# Output of a DFT surrogate for known or invented materials

- Zn3Si3PtRh5 in P2/m: ML-r2SCAN predicted band gap 0.00 eV
- Ta4Mn2Ni8Be3Hf3Ge4N4 in I4/mmm: ML-r2SCAN predicted band gap 0.00 eV
- Li2InFe3Hg2O8 in C2: ML-r2SCAN+rVV10 predicted band gap 0.56 eV
- PbMo6O12 in R-3: ML-r2SCAN predicted band gap 0.78 eV